Estimates from a network trained on simulations for real and hypothetical materials:

Q: What does ML-HSE06 + SOC give for Zn0.4375Cd0.5625Se/AlSb on Zn0.375Cd0.625Se(001) (remark: this method failed a lab check)?
A: The valence band offset E<sub>v</sub>(Zn<sub>0.4375</sub>Cd<sub>0.5625</sub>Se) − E<sub>v</sub>(AlSb) is -1.37 eV.